These calculated values have been blurred a little, so none is exact

Formula	Symmetry	System	Theory	Remark	Result
polar orthorhombic HfO2	-	Si-on-Hf substitution adjacent to a single N atom replacing O	approximate HSE06	N_O–Si_Hf(+4) has rearranged away from the named sites	transition level above valence band (+4/+3) 1.22 eV
monoclinic ZrO2	P21/c	N on O's site next to Sr on Zr's site	approximate HSE06	-	thermodynamic +3/+2 level above the valence band 0.96 eV
4H-SiC	P63mc	F on C's site next to interstitial O	approximate HSE06	at or just beyond a band edge in HSE06	ε(0/-1) − E_V 3.4 eV
silicon	-	first-neighbour pair formed by a single Zn atom replacing Si and an interstitial Li atom	approximate HSE06	at or just beyond a band edge in HSE06	ε(+1/0) referenced to the valence band edge -0.04 eV